formula, symmetry, case, functional, remark, result
YAlCu₅Ni₃Rh₄, Cm, -, ML-DFT (r2SCAN), -, estimated band gap 0.00 eV
"Ba₀.₅Sr₀.₅Sn₀.₂₅Ge₀.₇₅O₃/Ba₀.₅Pb₀.₅Sn₀.₂₅Ti₀.₇₅O₃ interface, strained to KNbO₃ (001)", -, -, an ML model of a dielectric-dependent hybrid + SOC, this method failed a lab check, electron barrier from the first layer into the second 1.37 eV
TaCu₃Ru₄(001) surface, P4/mmm, -, ML-DFT (r2SCAN), -, work function 4.41 eV
CaGeO3, P42/nmc, (001) surface, ML-r2SCAN+U+rVV10, -, ionization potential 5.51 eV
ReTeSF₄, I4̄, -, ML-r2SCAN+rVV10, -, mean electron mass 7.0 electron masses
a-In₈Te₆₂S₃₀ (at.%), -, -, ML-r2SCAN+rVV10, a learned potential made the glass, density 5.06 g/cm³
Y₄Mn₂Te₇N₇, P4/mmm, -, ML-r2SCAN+rVV10, -, estimated band gap 0.00 eV
Ac₂Al₉(116) surface, I4/mmm, -, an ML model of the study of adsorption in HSE06 (starting from r2SCAN's structures), -, adsorption energy of O by HSE06 -1.96 eV